## amorphous Nb42Co35Ta13B10 oxide
ML-r²SCAN with HSE06's shift results
remark: a learned potential made the glass; this method failed a lab check
predicted Tauc band gap: 4.17 eV

## NbSn2/ZnO(10-10) metal-semiconductor junction
ML-r²SCAN with HSE06 band edges results
remark: this method failed a lab check
Schottky barrier height for electrons: -0.09 eV

## amorphous Y0.44Si0.35Al0.21O1.675
ML-DFT (r2SCAN) results
remark: a learned potential made the glass
dielectric constant κ (static): 10.9

## SrCaGe (space group Pnma), (101) surface, from the bulk band edges
ML-DFT (r2SCAN) results
E_vac − E_VBM: 2.88 eV